Wherever a method is named below, the value is a machine-learned estimate of what it would give, not a calculation or measurement. Some random noise has been added.

For an extra Pd atom between lattice sites at the interface that SiGe(110) forms with YPb2 (relaxed from COD 1523371) (remark: an idealized interface), we find the surrogate r2SCAN interface segregation energy (referenced to the dopant inside the semiconductor, negative if the best interface site attracts it) to be -2.5 eV.
The segregation energy (dopant energy at the best interface site minus that inside the semiconductor) obtained with surrogate r2SCAN for an extra H atom between lattice sites sitting between the amorphous AlO1.29N0.14 film and the Si(001) surface (remark: an idealized interface; a learned potential made the glass) is -0.75 eV.
Q: What is the surrogate r2SCAN interfacial segregation energy for substitutional S at the interface that SiGe(110) forms with Tm (remark: an idealized interface)? A: -3.65 eV.
The table lists the surrogate r2SCAN energy of segregation (dopant at the optimal interface site minus dopant in the semiconductor) for an interstitial Ta atom at the Ge(001) face beneath a layer of Ti2Cu3 (remark: an idealized interface) as -3.28 eV.
With the surrogate r2SCAN functional, the interfacial segregation energy for an interface between Ni3Ge (Cu3Au type) and Ge(110) containing the Ti_i defect (remark: an idealized interface) works out to -2.7 eV.
For the segregation energy of the TaB2 (AlB2 type)/Si(001) interface with a substitutional C atom (remark: an idealized interface), surrogate r2SCAN yields -0.2 eV.
At the surrogate r2SCAN level, the segregation energy (minimum dopant energy over interface sites minus its energy within the semiconductor) for interstitial Cl in the interfacial region of amorphous Al0.9Mg0.1O1.45/SiGe(001) (remark: an idealized interface; a learned potential made the glass) is -3.4 eV.
At the surrogate r2SCAN level, the interfacial dopant segregation energy for Be on the Si sublattice at the interface of Si(001) with an overlayer of amorphous Al2Hf2O7 (remark: an idealized interface; a learned potential made the glass) is -1.6 eV.
For the segregation energy per atom (most stable interface position minus a position inside the semiconductor) of interstitial N at the Si(110) face beneath a layer of HfN (remark: an idealized interface), surrogate r2SCAN yields -2.3 eV.
With the surrogate r2SCAN functional, the segregation energy for the Sb_Ge substitutional defect at the interface between Ir2Si and Ge(110) (remark: an idealized interface) works out to about -1.55 eV.
